* Ba9Si4HgTe17 [P4/nmm], tellurium-on-mercury antisite defect: ML-hybrid DFT (HSE06) (remark: further charges may be stable) transition level above valence band (0/-1) 1.1 eV
* Hf6Mg8MnNi12Ir9 [Pm-3m]: ML-DFT (r2SCAN) plasma frequency 3.3 eV
* Bi [Fd-3m], Ga at infinite dilution: ML-DFT (r2SCAN) heat of solution from its element 0.4 eV
* glassy yttrium silicon aluminum oxide (Y0.5Si0.47Al0.03O1.735): ML-hybrid DFT (HSE06) (remark: a learned potential made the glass) predicted gap with tail states 5.7 eV
* RhAs on AlGaN2(0001): ML-DFT (r2SCAN) interface energy 1.4 J/m²
* RuSbS [P21/c]: ML-DFT (r2SCAN) (remark: without LO-TO splitting) top optical phonon 405 cm⁻¹
* phosphorus in nickel at 550 K: ML-DFT (r2SCAN) free energy of segregation to grain boundaries -1.1 eV
* CaTe [Fm-3m], (210) surface, from the bulk band edges: ML-r2SCAN+rVV10 ionization potential 4.8 eV
* MgNi4O8(01-12) [R-3m]: ML-r2SCAN+U ionization potential 6.7 eV
* In0.0625Ga0.9375As0.6875P0.3125/In0.375Al0.3125Ga0.3125As heterojunction, pseudomorphic on InP(001): ML-HSE06 + SOC (remark: this method failed a lab check) electron barrier from the first layer into the second 0.0 eV
* Eu2Rh5C4(111) [Fmmm]: ML-DFT (r2SCAN) surface energy 1.6 J/m²
* Gd2ZnO4 [C2/m]: ML-DFT (r2SCAN) electronic permittivity by r2SCAN 4.0